{"compound": "LuSi/InGaAs2(001)", "method": "ML-r²SCAN", "interfacial energy σ [J/m^2]": -0.28}
{"compound": "V2C on AlSb(110)", "method": "ML-r²SCAN", "interfacial energy σ [J/m^2]": 1.47}
{"compound": "Ni5Ga3 on β-Ga2O3(001)", "method": "ML-r²SCAN", "interfacial energy σ [J/m^2]": 1.55}
{"compound": "YPt2 on ZnO(10-10)", "method": "ML-r²SCAN", "interfacial energy σ [J/m^2]": -1.25}
{"compound": "LaSi2/AlP(001)", "method": "ML-r²SCAN", "interfacial energy σ [J/m^2]": 0.19}
{"compound": "BeCo/AlP(001)", "method": "ML-r²SCAN", "interfacial energy σ [J/m^2]": 0.98}
{"compound": "TiAl2 on H-terminated diamond(111)", "method": "ML-r²SCAN", "interfacial energy σ [J/m^2]": 0.78}
{"compound": "TiB/Si(001), with interfacial Sb", "method": "ML-r²SCAN", "interfacial energy σ [J/m^2]": 1.35}
{"compound": "ZrIr3 on diamond(111)", "method": "ML-r²SCAN", "interfacial energy σ [J/m^2]": 3.54}
{"compound": "VB on c-BN(110)", "method": "ML-r²SCAN", "interfacial energy σ [J/m^2]": 4.60}
{"compound": "Hf2Pd/AlSb(001)", "method": "ML-r²SCAN", "interfacial energy σ [J/m^2]": 0.53}
{"compound": "Be5Au/Si(001)", "method": "ML-r²SCAN", "interfacial energy σ [J/m^2]": 1.10}
{"compound": "PdH on Si(110)", "method": "ML-r²SCAN", "interfacial energy σ [J/m^2]": -1.20}
{"compound": "YC2/AlSb(001)", "method": "ML-r²SCAN", "interfacial energy σ [J/m^2]": -0.02}
{"compound": "TaB2/InGaAs2(001)", "method": "ML-r²SCAN", "interfacial energy σ [J/m^2]": 1.31}
{"compound": "CuTe/Ga2AsSb(001)", "method": "ML-r²SCAN", "interfacial energy σ [J/m^2]": 0.32}
{"compound": "IrTe2/c-BN(110)", "method": "ML-r²SCAN", "interfacial energy σ [J/m^2]": 3.47}
{"compound": "Nb3In on 3C-SiC(001)", "method": "ML-r²SCAN", "interfacial energy σ [J/m^2]": 1.68}
{"compound": "ScH2/InGaAs2(001)", "method": "ML-r²SCAN", "interfacial energy σ [J/m^2]": -0.01}
{"compound": "ScPt/CdTe(110)", "method": "ML-r²SCAN", "interfacial energy σ [J/m^2]": 0.26}
{"compound": "HfSn/β-Ga2O3(100)", "method": "ML-r²SCAN", "interfacial energy σ [J/m^2]": -2.86}
{"compound": "YSb on O-terminated diamond(001)", "method": "ML-r²SCAN", "interfacial energy σ [J/m^2]": -3.98}
{"compound": "ReSi/AlGaSb2(001)", "method": "ML-r²SCAN", "interfacial energy σ [J/m^2]": 1.44}
{"compound": "ScAs/β-Ga2O3(-201)", "method": "ML-r²SCAN", "interfacial energy σ [J/m^2]": -2.32}